Machine-learning estimates (not first-principles results)

Within ML-r²SCAN with HSE06 band edges, a film of TiIr on AlN (000-1) (remark: this method failed a lab check) is found to have an electron barrier of 2.29 eV.
Within ML-DFT (PBEsol), LiNi6Si4 (P-6m2) is found to have a bulk modulus of 185 GPa.
Within ML-hybrid DFT (HSE06), Sr2Y2Cu20SnAu8 (I4/mcm) is found to have an estimated band gap of 0.00 eV.
Mg6Zr2Sc10Mo3 (P3m1) was studied in ML-DFT (r2SCAN), where its bulk modulus equals 62 GPa.
Within ML-DFT (r2SCAN), ScPd8Se2 (Immm) is found to have a formation energy of -0.44 eV per atom.
Within ML-hybrid DFT (HSE06), amorphous Ti47Si28Ta25 oxynitride with 29% N (remark: a learned potential made the glass) is found to have an estimated gap with tail states of 3.07 eV.
a-Si0.87Y0.13O1.94 was studied in ML-DFT (r2SCAN) (remark: a learned potential made the glass), where its estimated gap with tail states equals 4.94 eV.
The Au_Zn + Zn_Au antisite pair in Zn3Au (Pm-3m) (charge: 0) was studied in ML-DFT (r2SCAN), where its energy to exchange two nearby atoms equals 0.10 eV.
Within ML-DFT (r2SCAN), Sc2Al3CrB8Ru6 (Pm) is found to have a bulk modulus of 227 GPa.
amorphous SiO2 covered by Co was studied in ML-DFT (r2SCAN) (remark: a learned potential made the glass; this method failed a lab check), where its effective work function equals 4.24 eV.
Ba0.5Ca0.5Hf0.25Sn0.75O3/LaGa0.75Al0.25O3 on a (001) YIn0.75Lu0.25O3 substrate was studied in an ML model of a dielectric-dependent hybrid + SOC (remark: this method failed a lab check), where its hole barrier from the first layer into the second equals -0.76 eV.
PdPtAg2 (R3m) was studied in ML-DFT (r2SCAN), where its plasma frequency equals 6.55 eV.